Output of a DFT surrogate for materials that may not exist (not calculations)

When TlLaPbF6 in P42nm is calculated with ML-r2SCAN meta-GGA, the non-SOC r2SCAN band gap is 4.7 eV.
When YAl2 in I41/amd is calculated with ML-r2SCAN meta-GGA, the Q_LSP (−ε′/ε″) at 633 nm is 0.0.
When Bi2WS6 in Pca21 is calculated with ML-r2SCAN meta-GGA, the ionic part of the relative permittivity is 32.
When ScZrPbCu3 in Cm is calculated with ML-r2SCAN meta-GGA, the volume magnetization μ_0M is 0.03 T.
When CaHfFe2 in P4/mmm is calculated with ML-r2SCAN meta-GGA, the Fermi-level density of states is 0.9 per eV per atom.
We ran ML-r2SCAN meta-GGA on CaYRu2In4 in Amm2 and found that its solar-weighted absorptance of an optically thick sample is 43 %.
We ran ML-r2SCAN+rVV10 on Sc4GeAsTe2 in P2/m and found that its mean imaginary dielectric constant ε₂ due to interband transitions at wavelengths of 800 to 2500 nm is 6.
We ran ML-r2SCAN+rVV10 shifted to the HSE06 gap on Cs2PuBr5Cl in I4mm and found that its ideal solar conversion efficiency of a 0.5 micron thick PV cell without phonon-assisted absorption is 10 %.
We ran ML-r2SCAN+rVV10 on P-3m1 TiTe2(0001) on P4/mmm MnGa(001), fit 2 and found that its work function difference (TiTe2 minus MnGa) is 1.0 eV.
We ran ML-r2SCAN+rVV10 on MgCoCuHg2As3 in R3m and found that its magnitude of the spin polarisation P at the Fermi energy is 1 %.
When Na5Al5Zn4O14 in C2/m is calculated with ML-r2SCAN shifted to the HSE06 gap, the refractive index n (λ → ∞) is 1.7.
We ran ML-r2SCAN meta-GGA on Ca2Co11Ni6 in R-3m and found that its mean sound velocity v_m is 3.3 km s⁻¹.
We ran ML-r2SCAN meta-GGA on Ag4AlIn2 in C2/m and found that its T_Debye is 206 K.
We ran ML-r2SCAN meta-GGA on Co2IrPt4Cd4 in Pmma and found that its volume magnetization μ_0M is 0.26 T.
We ran ML-r2SCAN meta-GGA on Eu6Ge2Ag in P-31m and found that its interband ε_2 at 5 eV is 4.9.
We ran ML-r2SCAN meta-GGA on HfAgCu2 in Pmmn and found that its bandwidth of hyperbolic dispersion is 0.00 eV.